Estimates only: a machine-learned model predicted what each named method would give, and no value below is a calculation or measurement. Some random noise has been added.

With exchange and correlation described by ML-r2SCAN, the dopant segregation energy (best interface site relative to the semiconductor interior, negative if the interface is preferred) for one Na atom in an interstitial position at the boundary between Si(001) and a film of ScPd3 (remark: an idealized interface) is -0.8 eV.
Method: ML-r2SCAN; property: interface segregation energy (lowest-energy interface site minus semiconductor bulk site); structure: S at a site normally held by Ge at the interface that Ge(001) forms with Zr2Si (remark: an idealized interface); value: about -3.00 eV.
What does ML-r2SCAN give for the segregation energy (final minus initial energy as the dopant leaves the semiconductor interior for the best interface site) of an interstitial S atom at the junction of Ni2Ga3 (relaxed from COD 7221118) and Si(110) (remark: an idealized interface)? about -1.9 eV.
With the ML-r2SCAN functional, the energy of segregation (dopant at the optimal interface site minus dopant in the semiconductor) for one N atom in place of a host Si atom at the Si(001) face beneath a layer of NiSb (remark: an idealized interface) works out to -2.2 eV.
We report the ML-r2SCAN segregation energy for Ca (fcc) on Si(001) with a single Sc interstitial at the interface (remark: an idealized interface) as -0.79 eV.
For Ag at an interstitial site at the Si3Ge(001) face beneath a layer of amorphous Al0.5Ca0.5O0.91N0.23 (remark: an idealized interface; a learned potential made the glass), the ML-r2SCAN interface segregation energy (referenced to the dopant inside the semiconductor, negative if the best interface site attracts it) is -1.3 eV.
